Estimates for ideal, clean interfaces

Compound  Method  Remark  Work of separation [J/m²]
R-3c Ga2O3(0001) on R-3c IrF3(0001)  ML-r2SCAN+rVV10  -  2.74
interface between CoAl(110) and O-terminated PtCoO2(0001) (delafossite structure)  ML-r2SCAN+rVV10  this method has passed no lab check, and failed one on pairs that react  3.74
Pm-3m FeRh(111)/P63/mmc Os(0001) interface  ML-r2SCAN+rVV10  -  4.56
P4/mmm TiAl(101)/Pnma SrCO3(100) interface  ML-r2SCAN+rVV10  this method failed a lab check: work of separation  1.12
P2/c Lu2WO6(100)/R-3c InF3(01-12) interface  ML-r2SCAN+rVV10  -  1.8
Pm-3m SmRh(100)/P-421c Pd4S(001) interface  ML-r2SCAN+rVV10  -  4.04
interface between W(110) and LaGaO3(120) (orthorhombic perovskite structure)  ML-r2SCAN+rVV10  this method failed a lab check: a work of adhesion's change between two substrates  2.06
Pm-3m NbIr3(111)/P6/mmm SrAg5(0001) interface  ML-r2SCAN+rVV10  -  3.15
P6/mmm MgB2(10-11)/F-43m AgI(111)B interface  ML-r2SCAN+rVV10  this method failed a lab check: work of separation  0.93
I4/mcm CuAl2(110) on P-3m1 CaMg2Bi2(0001)  ML-r2SCAN+rVV10  this method failed a lab check: work of separation  1.54
R-3m NaInS2(10-14) on F-43m ScAuSn(110)  ML-r2SCAN+rVV10  -  1.03
P-6m2 WN(0001) on Fm-3m BaF2(111)  ML-r2SCAN+rVV10  this method failed a lab check: work of separation  0.89